formula & symmetry & case & method & remark & result \\
\hline
Y$_2$InGe$_2$ & P4/mbm & - & ML-DFT (r2SCAN) & - & permittivity at 633 nm (ε2) 24.2 \\
Zr6Bi2As & P-62m & - & ML-DFT (r2SCAN) & - & elastic constant (C44) 59.7 GPa \\
NbTe$_5$ & Cmcm & - & ML-DFT (r2SCAN) & - & Young's modulus 24.8 GPa \\
NbCoB & Pmma & - & ML-DFT (r2SCAN) & - & resistivity times mean free path along worst axis 40.5 ×10⁻¹⁶ Ω m² \\
BaMg$_2$Sb$_2$ & I4/mmm & - & ML-r2SCAN+rVV10 & - & electron mass (in the ab plane) 0.285 m_e \\
Sr2MnRe3O16 & P-3m1 & - & ML-r2SCAN+SOC & - & valence spin splitting coefficient α 0.0000 eV Å \\
BaMgOS & Cmc21 & - & ML-DFT (r2SCAN) & - & electron polaron mass 0.85 m_e \\
Mg$_7$NiO$_8$ & P4/mmm & neutral V$_\text{O}$ center & ML-r2SCAN+U & - & change of the net moment by a vacancy -0.006 μB \\
CaZnGe$_{14}$ & Pnma & - & ML-DFT (r2SCAN) & - & electron density of states mass 0.46 m_e \\
MnNi$_6$Al$_5$ & Cmmm & - & ML-DFT (r2SCAN) & - & elastic constant (C13) 147 GPa \\
V$_2$Pd$_{21}$B$_6$ & Fm-3m & - & ML-DFT (r2SCAN) & - & vibrational free energy (200 K) 17.7 meV/atom \\
Na2Li4Gd3Y3F24 & Cc & - & ML-DFT (r2SCAN) & - & distance to the next valence band 0.000 eV \\
Sr$_2$V$_2$NiPd$_4$ & P6$_3$/mmc & - & ML-DFT (r2SCAN) & - & volume 19.1 Å³ per atom \\
Pd$_3$SnO$_8$ & P-43m & - & ML-DFT (r2SCAN) & - & magnetic moment 0.000 μB per atom \\
MgPdAuGa & Pmmm & - & ML-DFT (r2SCAN) & - & lowest plasmon 13.1 eV \\
C$_8$H$_7$CuF$_3$N$_4$O$_4$Se & Cc & - & ML-r2SCAN+rVV10 & - & electron mass (along c) 16.2 m_e \\
O-terminated diamond(001)–LaH$_2$ interface & - & - & ML-r2SCAN with HSE06 band edges & this method failed a lab check & hole barrier 1.75 eV \\
La$_3$Zn & Pnma & - & ML-DFT (r2SCAN) & - & vibrational free energy (298 K) -82 meV/atom \\
SmRh$_3$Si$_2$ & P6/mmm & - & ML-DFT (r2SCAN) & - & universal anisotropy index 0.072 \\
Cs$_2$LaYC$_4$O$_{12}$ & C2/c & - & ML-DFT (r2SCAN) & - & distance to the next conduction band 0.01 eV \\
YSiTe$_3$ & P-31m & - & ML-r2SCAN and r2SCAN+rVV10 & - & highest polar longitudinal frequency 406 cm-1 \\
K$_2$SrPoTe$_2$Au$_2$ & P-1 & - & ML-r2SCAN+SOC & - & valence spin splitting coefficient α 0.0000 eV Å \\
CsZnAuS2 & Pcca & - & ML-r2SCAN+rVV10 and r2SCAN & - & hole polaron binding 49 meV \\
Ag$_2$PbZnF$_6$ & P2$_1$/c & - & ML-r2SCAN+U & - & hole density of states mass 7.9 m_e \\
Mg$_2$BeSb$_2$ & P3m1 & - & ML-DFT (r2SCAN) & - & hydrostatic bulk modulus 54 GPa \\
Ra2Ru4ZnP3 & R-3m & - & ML-DFT (r2SCAN) & - & reflectance (550 nm) 43.0 % \\
Ag$_2$MgPoS$_4$ & I-42m & at 300 K & ML-DFT (r2SCAN) & - & lattice thermal diffusivity 0.42 mm²/s \\
LaYPtIr & F-43m & - & ML-DFT (r2SCAN) & - & interband ε2 (1 eV) 15.2 \\
Tb$_3$AgSiS$_7$ & P6$_3$ & - & ML-DFT (r2SCAN) & 4f levels left out & gap slope with pressure -29 meV/GPa \\
La$_6$YBi$_2$ & Pmmn & - & ML-DFT (r2SCAN) & - & elastic constant (C13) 27 GPa \\
Sr$_2$RhPt & I4/mmm & - & ML-DFT (r2SCAN) & - & states at the Fermi level 0.507 per eV per atom \\
Ba$_3$SeS$_2$ & Immm & - & ML-r2SCAN+rVV10 & - & vibrational free energy (100 K) 15.6 meV/atom \\